Predictions of a model fitted to DFT for materials that may not exist:

crystal; space group; case; method; remark; result
InNb4Na; P-3, No. 147; -; ML-r2SCAN; -; formation enthalpy 0.1 eV/atom
Ta2CuSiTe4; I-42m, No. 121; (111) surface; ML-r²SCAN+rVV10; -; specific surface energy 0.5 J m⁻²
In0.5625Al0.4375As/AlAs on GaAs(001); -; -; ML-HSE06 + spin-orbit coupling; this method failed a lab check; band offset VBM(In0.5625Al0.4375As) − VBM(AlAs) 0.5 eV
Co5KSe8; C2/m, No. 12; -; ML-r2SCAN; -; optical dielectric constant 20
Rb2WVTe4; Fddd; neutral Rb vacancy, Rb-rich; ML-r²SCAN+rVV10; -; energy of formation 2.4 eV
CdInGaS4; R-3; -; ML-r²SCAN+rVV10; without LO-TO splitting; highest phonon wavenumber at q = 0 (without LO–TO splitting) 376 cm-1
In8Be15AuCu8Te32; P-4, No. 81; -; ML-HSEsol; -; estimated band gap 0.1 eV
RuV/amorphous HfSiO4 interface, with 2 O/nm² at the interface; -; -; ML-r2SCAN; a learned potential made the glass; W_sep (unrelaxed) 1.8 J m⁻²
Mn4BaNaAs4; P4/mmm, No. 123; (110) surface; ML-RPBE; -; RPBE Ead(CH3) 1.0 eV
Bi4Sr9Ba3I6Br6; P4/mmm, No. 123; interstitial zinc atom (Zn_i); an ML model of the study of a defect (r²SCAN, against HSE06's band edges); further charges may be stable; defect formation energy E_f (EF at midgap, most favorable chemical potentials) 1.4 eV
GaTlCs6Sb4; I222, No. 23; (010) surface; ML-r²SCAN+rVV10; -; ionisation energy 2.2 eV
Hf2InH; P63/mmc; neutral H vacancy, H-rich; ML-r2SCAN; -; energy of formation 1.9 eV
NiGaS2; I212121; -; ML-r2SCAN; without LO-TO splitting; highest phonon wavenumber at q = 0 (without LO–TO splitting) 374 cm-1
a-As7Ga33Ge36Sb9Te15; -; -; an ML model of a learned potential; -; ρ_mass 5.1 g cm⁻³
Th6Pt16Ti7; Fm-3m; -; ML-r2SCAN; -; formation enthalpy -1.1 eV/atom
MgLaSbO; P4/nmm, No. 129; (100) surface, from the bulk band edges; ML-HSE06; -; ionisation energy 3.8 eV
Ba3Si2P4; P2_1/c, No. 14; -; ML-r²SCAN+rVV10; -; average LTC at 300 K excluding isotope scattering, from r2SCAN Boltzmann transport calculations 2.5 W/m·K
Bi3Ca4Sr8B9O30; Pm, No. 6; -; ML-r2SCAN; -; optical dielectric constant 3.4
a-In2O3-ZnO-SnO2-WO3 (37 mol% In2O3, 12.3 mol% SnO2 and 9.6 mol% WO3, balance ZnO); -; -; ML-r²SCAN with HSE06's shift; "a learned potential made the glass; this method failed a lab check"; estimated Tauc-plot optical bandgap 2.5 eV
Sn2NiCs6S8; Pmm2, No. 25; -; ML-r²SCAN+rVV10; -; electron band mass 8 m0
β-Al0.75In0.25GaO3/β-Al0.75In0.5Ga0.75O3 on β-AlIn0.25Ga0.75O3(−201); -; -; an ML model of a dielectric-dependent hybrid + spin-orbit coupling; this method failed a lab check; band offset VBM(β-Al0.75In0.25GaO3) − VBM(β-Al0.75In0.5Ga0.75O3) -0.3 eV
Zn4CaBaO6; R-3, No. 148; Ba_Zn–Zn_Ba double antisite, charge: 0; ML-r2SCAN; -; swap energy ΔE_swap for two nearby atoms 2.7 eV
Ni with Ca in solid solution (850 K); -; -; ML-r2SCAN; -; grain boundary segregation free energy -1.6 eV
HfSe2; P-3m1, No. 164; niobium incorporated on the hafnium sublattice (Nb_Hf); ML-r²SCAN+rVV10 with HSE06 band edges; further charges may be stable; E(+1/0) - E_VBM 0.5 eV